compound, space group, functional, result
ordered In0.875Ga0.125N, F-43m, ML-r2SCAN+rVV10 and r2SCAN, dimensionless Fröhlich hole–phonon coupling constant 0.63
MgCuZn2Te4, I-42m, ML-r2SCAN+rVV10, lattice vibrational free energy at 50 K 23.2 meV per atom